Approximate values from a learned model for known or invented materials:

At the ML-r2SCAN+rVV10 level, Ba₇Fe₃Cu₆Te₁₄Se₄ [P1] shows a largest spin moment within a sphere of 3.43 μB.
At the ML-r²SCAN level, NiPdPtGa [F4̄3m] shows a largest spin moment within a sphere of 0.55 μB.
At the ML-r²SCAN level, Hf₂Al₃VNi₃ [P6mm] shows a largest spin moment within a sphere of 1.57 μB.
At the ML-r²SCAN level, Nb₃Ni₆Al₂ [Im3̄m] shows a largest spin moment within a sphere of 0.29 μB.
At the ML-r2SCAN+U level, Ca2MnTeO6 [Fm-3m] shows a largest spin moment within a sphere of 4.19 μB.
According to ML-r²SCAN, MnTeAs [P6̄2m] has a largest spin moment within a sphere of 3.91 μB.
According to ML-r²SCAN, CeSrS₃ [Cmcm] has a largest spin moment within a sphere of 0.75 μB.
At the ML-r²SCAN level, Mn₄ZnCu₃ [Immm] shows a largest spin moment within a sphere of 3.85 μB.
According to ML-r²SCAN, Ti₂FeMoSb₂ [R3m] has a largest spin moment within a sphere of 1.17 μB.
At the ML-r²SCAN level, MnNb [P4/mmm] shows a largest spin moment within a sphere of 3.02 μB.
According to ML-r2SCAN+U, CoSnF₅ [C2/c] has a largest spin moment within a sphere of 2.62 μB.
According to ML-r²SCAN, Fe2Sc3Ir3 [Pm] has a largest spin moment within a sphere of 2.93 μB.
At the ML-r²SCAN level, Y₃Ni [Pm3̄n] shows a largest spin moment within a sphere of 0.10 μB.
At the ML-r²SCAN level, Co₂Zn₂Al [I4mm] shows a largest spin moment within a sphere of 1.19 μB.
At the ML-r2SCAN+U level, Ba2TaFe2Rh3O12 [C2] shows a largest spin moment within a sphere of 3.82 μB.
At the ML-r2SCAN+rVV10 level, Cs₂Rb₆NpBi₂Te₆S₆ [P1̄] shows a largest spin moment within a sphere of 2.83 μB.
According to ML-r2SCAN+U, CrSO4 [F-43m] has a largest spin moment within a sphere of 3.01 μB.
According to ML-r²SCAN, V₅Ni₄P₄ [I4/m] has a largest spin moment within a sphere of 0.58 μB.
At the ML-r2SCAN+U level, NiInH5 [C2/c] shows a largest spin moment within a sphere of 0.92 μB.
According to ML-r²SCAN, MoFe₄Ge₃ [P4/mmm] has a largest spin moment within a sphere of 2.59 μB.
According to ML-r²SCAN, Rb₆Na₃Li₄Cu₂F₂₀ [R3̄m] has a largest spin moment within a sphere of 0.83 μB.
According to ML-r2SCAN+rVV10, Rb₂MnCr₂SnSe₁₃ [P3m1] has a largest spin moment within a sphere of 3.24 μB.
At the ML-r²SCAN level, Ti₂IrGa [Immm] shows a largest spin moment within a sphere of 0.57 μB.
According to ML-r²SCAN, SrLaMgRuO6 [P2/m] has a largest spin moment within a sphere of 1.51 μB.
According to ML-r²SCAN, VCrIn [P6/mmm] has a largest spin moment within a sphere of 2.86 μB.
According to ML-r²SCAN, Zr₄Co₂Al₃Ga₂ [P2/m] has a largest spin moment within a sphere of 0.92 μB.
At the ML-r²SCAN level, Mo₂Pt₉In [P4/mmm] shows a largest spin moment within a sphere of 1.32 μB.
According to ML-r²SCAN, MoW₆Al₅ [Cmm2] has a largest spin moment within a sphere of 0.41 μB.
According to ML-r2SCAN+U, PbVO4 [Cmcm] has a largest spin moment within a sphere of 0.53 μB.
At the ML-r2SCAN+U level, CrBi3RhWO12 [P1] shows a largest spin moment within a sphere of 1.50 μB.
According to ML-r²SCAN, MnCu₂SnSeSO₂ [P1̄] has a largest spin moment within a sphere of 4.04 μB.
At the ML-r²SCAN level, Al₃Zn₂FeCo [P3m1] shows a largest spin moment within a sphere of 1.68 μB.